# Output of a DFT surrogate

ML-r2SCAN meta-GGA predicts that Ag2HgS4Si (P1) has an estimated energy gap of 1.20 eV.
ML-RPBE predicts that the (110) face of GaSi2Ta (Fm-3m) has a ΔE_H (RPBE) of -0.15 eV.
ML-r2SCAN on a learned potential's paths predicts that Cu migration by the interstitial mechanism in CaCuAs (P63/mmc) (charge: 2, path: the easiest) has an Em of 0.43 eV.
ML-r2SCAN meta-GGA predicts that Ba4Eu3F28Fr6K3Pb (P1) has an estimated energy gap of 0.49 eV.
ML-r2SCAN+rVV10 predicts that the (210) face of HgSe2Sr (Pnma) has a VBM depth below vacuum of 5.28 eV.
ML-r2SCAN+rVV10 gives the Mo-terminated MoC(0001)/Na(110) interface (remark: this method failed a lab check) a work of separation of 1.30 J m⁻².
ML-r2SCAN meta-GGA predicts that Ge0.3Sb0.25Te0.41S0.04 glass (remark: a learned potential made the glass) has a static relative permittivity of 38.8.
ML-r2SCAN meta-GGA gives Pd23PtSe32Sr8 (R-3m) a bulk modulus K of 74 GPa.
ML-r2SCAN meta-GGA gives the (001) face of CdK2SiTe4 (I-42m) a VBM depth below vacuum of 4.13 eV.
ML-r2SCAN+rVV10 with HSE06 band edges gives the ZnAl2O4(001)/NiAl(110) interface a Schottky barrier height for electrons of 2.34 eV.
ML-r2SCAN+rVV10 with HSE06 band edges gives Fd-3m C(110) on Cmce KO(110) a barrier height for holes going from the film to the substrate of -0.16 eV.
ML-r2SCAN+rVV10 gives Zn0.71In0.13Ge0.13Si0.03O1.225 glass (remark: a learned potential made the glass) a Young's modulus (Y) of 90 GPa.
ML-r2SCAN+rVV10 with HSE06 band edges predicts that monolayer MoSSe (Se side down) on Al(110) (remark: this method failed a lab check) has a Schottky barrier height for electrons of 0.59 eV.
ML-r2SCAN+U predicts that CrO8RbW2 (P-1) has a G of 29.6 GPa.
ML-r2SCAN meta-GGA predicts that the (111) face of GaV (Pm-3m) has a vacuum work function of 4.34 eV.
ML-r2SCAN+rVV10 with HSE06 band edges predicts that Pm-3m NiAl(110) on Pbam Ba2SnO4(111) (remark: this method failed a lab check) has a Schottky barrier height for electrons of 0.54 eV.
ML-HSE06 hybrid DFT gives sulfur on the oxygen site in C3O20Sn7 (P63mc) (remark: further charges may be stable) a (+1/0) CTL above the VBM of 1.12 eV.
ML-r2SCAN+rVV10 gives Al0.13Te0.59S0.28 glass (remark: a learned potential made the glass) an energy of formation of -0.22 eV per atom.
ML-r2SCAN meta-GGA predicts that B4GaHNi2O12 (C2/c) has a bulk modulus K of 175 GPa.
ML-r2SCAN+rVV10 gives Bi2Cd4Gd3I26Sb5 (P-1) a valence-band hole effective mass of 2.08 m_0.
ML-r2SCAN meta-GGA predicts that Ba36O72SbW5 (P-1) has an estimated energy gap of 0.04 eV.
ML-r2SCAN meta-GGA predicts that BaCd2S9Se3 (Cm) has a bulk modulus K of 23.9 GPa.
ML-GGA-PBEsol gives HfPtZn11 (C2/m) a bulk modulus K of 123 GPa.
ML-r2SCAN+rVV10 gives Ag2GaSnSe4 (I-4) a G of 8.7 GPa.